Surrogate-model predictions

4H-SiC (space group P63mc), Ge on C's site next to vanadium (V, which isn't a vacancy) on Si's site | ML-HSE (remark: shallow levels aren't counted) | (0/-1) CTL above the VBM: 2.18 eV
alpha-Al2O3, (Cu(i)–C(O)) defect complex | surrogate HSE | association energy (energy cost of separating the pair) for neutral defects: 5.65 eV
tetragonal ZrO2, Fe hopping between interstitial positions, neutral | ML-predicted r²SCAN | migration barrier: 1.6 eV